Approximate values from a learned model for materials that may not exist.

We ran ML-DFT (r2SCAN) on SnPd$_{9}$Hf$_{2}$ (P4/mmm) and found that its reflectance (650 nm) is 58.2 %.

We ran ML-r2SCAN+rVV10 shifted to the HSE06 gap on Ca4Te3Se (Pmmm) and found that its predicted onset above band gap is 0.914 eV.

We ran ML-r2SCAN+rVV10 shifted to the HSE06 gap on N$_{6}$H$_{13}$FO$_{5}$ (P2$_{1}$) and found that its refractive index at long wavelengths is 1.534.

When rhombohedral Bi$_{3}$Se$_{4}$(0001) on half-Heusler NdPdBi(110) is calculated with ML-r2SCAN+rVV10, the interface dipole is 1.22 eV.

We ran ML-r2SCAN+rVV10 on TaRb$_{3}$Po$_{3}$Se (R3m) and found that its hole mass (in the ab plane) is 0.61 m_e.

We ran ML-DFT (r2SCAN) on a neutral Ta vacancy in TaHf3N2 (P63/mmc) and found that its change of the net moment by a vacancy is -0.002 μB.

When the (2 0 $\bar{1}$) surface plane of IrAlBa$_{2}$O$_{6}$ (C2/m) is calculated with ML-DFT (r2SCAN), the tensile surface stress averaged over directions is 0.22 N/m.

When Y5Zr2CuO13 (P2/m) (at 300 K) is calculated with ML-DFT (r2SCAN), the isochoric heat capacity is 2.54 MJ/(m³ K).

When Bi$_{3}$BO$_{6}$ (Cmc2$_{1}$) is calculated with ML-DFT (r2SCAN), the hole polaron binding is 183 meV.

When Cd$_{2}$IrCe (Cmcm) is calculated with ML-DFT (r2SCAN), the permittivity at 633 nm (ε1) is 2.3.

When In0.125Ga0.875N/Mg0.1875Cd0.0625Zn0.75O on GaN(0001) is calculated with ML-HSE06 + spin-orbit coupling, the predicted second layer's gap is 2.76 eV.

We ran ML-DFT (r2SCAN) on NiZrP$_{2}$ (P4/nmm) and found that its mean sound speed is 4.15 km/s.